A fitted model's guesses for possibly hypothetical materials:

crystal & symmetry & functional & magnitude of the spin polarization at the Fermi level [%] \\
\hline
ScCu$_6$Al$_5$ & C2/m & ML-DFT (r2SCAN) & 1.9 \\
MnRuP & Pnma & ML-DFT (r2SCAN) & 0.0 \\